At the ML-r2SCAN meta-GGA level, CuCsGeTe3 (space group P2221, No. 17) shows an average lattice thermal conductivity κ_L at 300 K without isotope scattering (Boltzmann transport equation, r2SCAN) of 0.53 W m⁻¹ K⁻¹. According to ML-r2SCAN meta-GGA, Na5AlO4 (space group Pmmn) (temperature: 300) has an average lattice thermal conductivity κ_L at 300 K without isotope scattering (Boltzmann transport equation, r2SCAN) of 3.7 W m⁻¹ K⁻¹.